Estimates, from a fitted model

For each compound: ML-estimated band gap [eV]; ML-estimated incompressibility [GPa]
PbTe$_{0.45}$Se$_{0.3465}$O$_{0.0035}$S$_{0.2}$: 0.34 45.7
BaTiN2 (space group P4/nmm): 1.60 103
Tl$_{3.6}$Ag$_{0.4}$PbSe$_{3}$: 0.85 24.9
In$_{3}$Se$_{4}$ (space group Pnma, no. 62): 1.00 40.9
CaNbS2N: 1.42 82
TbKZn$_{2}$O$_{3}$F$_{2}$: 4.70 78
Zn$_{1.47}$Pd$_{0.0005}$O$_{0.5295}$: 1.28 84
Tl$_{3}$P$_{3}$S$_{10}$: 2.47 18.6